Estimates, from a fitted model

Columns: ML-estimated conduction-band effective mass [m0]; ML-estimated enthalpy of formation from the elements [eV/atom]; ML-estimated room-temperature thermal conductivity [W/(cm K)]; ML-estimated fusion temperature [K]; ML-estimated band gap E_g [electron-volts]
SbTeCl (P63mc) = 0.243 -0.46 0.0106 670 1.14
AgCo2F5 = 0.77 -2.01 0.0207 1200 4.37
GeZn2 = 0.140 -0.04 0.214 790 0.71
BrC = 0.74 0.10 0.0270 570 3.58
GaO6SbSr2 = 0.343 -2.61 0.0433 2000 4.03
Pb0.48Sn0.52Se = 0.078 -0.46 0.0094 1200 0.23
Yb0.03Sc0.97BO3 = 5.4 -3.37 0.191 1900 5.74
I6Pt4Se = 0.60 -0.22 0.0137 850 1.30